Machine-learning estimates for known or invented materials.

With ML-r2SCAN meta-GGA, we obtain for YMg14Si (space group Amm2) an interband ε2 (1.25 eV) of 47.6.

With ML-r2SCAN meta-GGA, we obtain for TiMnIr2 (space group P4/mmm) an interband ε2 (1.25 eV) of 29.7.

Calculations on Ti6COI (space group P4_2nm) with ML-r2SCAN meta-GGA yield an interband ε2 (1.25 eV) of 26.9.

With ML-r2SCAN meta-GGA, we obtain for Y3CoSi6Rh3Pb2 (space group R3) an interband ε2 (1.25 eV) of 24.2.

Calculations on Y2Ru4Ti3In (space group P-4m2) with ML-r2SCAN meta-GGA yield an interband ε2 (1.25 eV) of 27.8.

With ML-r2SCAN+rVV10, we obtain for Na4Ag5Br12Cl (space group I4/mmm) an interband ε2 (1.25 eV) of 3.44.

Calculations on Ba6Sr9Zn6In3Pb10 (space group Cmmm) with ML-r2SCAN meta-GGA yield an interband ε2 (1.25 eV) of 22.2.

Calculations on BaTi3Ga5 (space group P21/m) with ML-r2SCAN meta-GGA yield an interband ε2 (1.25 eV) of 27.9.

Calculations on La4Co3AgP8Pt3Au (space group C2) with ML-r2SCAN meta-GGA yield an interband ε2 (1.25 eV) of 20.2.

With ML-r2SCAN meta-GGA, we obtain for La4Ag3Au2 (space group P-3m1) an interband ε2 (1.25 eV) of 30.1.

Calculations on Y2Ru2Ge (space group C2/c) with ML-r2SCAN meta-GGA yield an interband ε2 (1.25 eV) of 31.9.

Calculations on Al2Zn3Pd3Rh4 (space group Pmm2) with ML-r2SCAN meta-GGA yield an interband ε2 (1.25 eV) of 26.9.